Surrogate-model predictions for real and hypothetical materials (not simulated directly).

CaNiGa6 in P4/mmm, neutral gallium vacancy, Ga-rich by ML-r2SCAN => formation enthalpy 0.98 eV
P2Te3 in R-3m, neutral Te vacancy, Te-rich by ML-r²SCAN+rVV10 => formation enthalpy 0.64 eV
Ge3SbO8 in Immm, neutral oxygen vacancy, O-rich by ML-r2SCAN => formation enthalpy 2.85 eV
HgBe3Te4 in P-43m, neutral beryllium vacancy, Be-rich by ML-r²SCAN+rVV10 => formation enthalpy 1.97 eV
GaAlSi2Se2 in P-3m1, neutral selenium vacancy, Se-rich by ML-r2SCAN => formation enthalpy 3.59 eV
Y3Hf13Zr3N13 in R-3, neutral nitrogen vacancy, N-rich by ML-r2SCAN => formation enthalpy 3.83 eV
Sr4Sb2Te in Pbam, neutral tellurium vacancy, Te-rich by ML-r²SCAN+rVV10 => formation enthalpy 4.53 eV
CuCd2LuTe4 in I-42m, neutral tellurium vacancy, Te-rich by ML-r²SCAN+rVV10 => formation enthalpy 2.88 eV
SrLi2SnS4 in I222, neutral sulfur vacancy, S-rich by ML-r2SCAN => formation enthalpy 1.75 eV
NdCrSe3 in Pnma, neutral selenium vacancy, Se-rich by ML-r2SCAN => formation enthalpy 2.63 eV
Mg6InFe2O12 in Cmcm, neutral Mg vacancy, Mg-rich by ML-r2SCAN => formation enthalpy 7.56 eV
Li7TaTe6 in R3, neutral tellurium vacancy, Te-rich by ML-r2SCAN => formation enthalpy 2.94 eV
TlZnScS3 in Cmcm, neutral sulfur vacancy, S-rich by ML-r²SCAN+rVV10 => formation enthalpy 3.01 eV
TaIr5Ga2 in I4/mmm, neutral Ta vacancy, Ta-rich by ML-r2SCAN => formation enthalpy 3.64 eV
Tm3Al3CuBiO12 in P21, neutral O vacancy, O-rich by ML-r2SCAN => formation enthalpy 1.81 eV
RuIr3 in Pm-3m, neutral ruthenium vacancy, Ru-rich by ML-r2SCAN => formation enthalpy 2.00 eV
CaMg2Al6O12 in P-6, neutral Mg vacancy, Mg-rich by ML-r2SCAN => formation enthalpy 8.75 eV
N3NiRhTh4 in P-6, neutral nitrogen vacancy, N-rich by ML-r²SCAN+rVV10 => formation enthalpy 3.76 eV
SrSmCuS3 in Pnma, neutral sulfur vacancy, S-rich by ML-r²SCAN+rVV10 => formation enthalpy 4.07 eV
Cu2ZnIn2S5 in Cm, neutral zinc vacancy, Zn-rich by ML-r2SCAN => formation enthalpy 1.77 eV
Co3Pb2S2 in R-3m, neutral sulfur vacancy, S-rich by ML-r2SCAN => formation enthalpy 2.74 eV
W7SO24 in P1, neutral oxygen vacancy, O-rich by ML-r2SCAN => formation enthalpy 1.73 eV
Ag2ZnSiSe4 in Pc, neutral zinc vacancy, Zn-rich by ML-r2SCAN => formation enthalpy 2.81 eV
Sr8As5Cl in I-4, neutral strontium vacancy, Sr-rich by ML-r²SCAN+rVV10 => formation enthalpy 3.75 eV